Formula, Theory, Remark, Electron injection barrier [eV]
Mg0.8Si0.2O1.2/4H-SiC, ML-r2SCAN with hybrid band edges, a learned potential made the glass; this method failed a lab check, 0.7
Lu0.8Si0.2O1.37N0.15/Ge, ML-r2SCAN with hybrid band edges, a learned potential made the glass; this method failed a lab check, 2.8
In0.9Ba0.1O1.05N0.26/single-layer WS2, ML-r2SCAN with hybrid band edges, a learned potential made the glass; this method failed a lab check, -0.6
Nb0.8Al0.2O2.3/4H-SiC, ML-r2SCAN with hybrid band edges, a learned potential made the glass; this method failed a lab check, -0.2
amorphous Zr0.7Y0.3O1.85 on 4H-SiC, ML-r2SCAN with hybrid band edges, a learned potential made the glass; this method failed a lab check, 0.3
Hf0.2Si0.8Se2/4H-SiC, ML-r2SCAN with hybrid band edges, a learned potential made the glass; this method failed a lab check, 1.1
amorphous Nb0.9Ti0.1O2.45 on monolayer WSe2, ML-r2SCAN with hybrid band edges, a learned potential made the glass; this method failed a lab check, -0.5
La0.7Mg0.3O1.16N0.13/GaN, ML-r2SCAN with hybrid band edges, a learned potential made the glass; this method failed a lab check, 1.2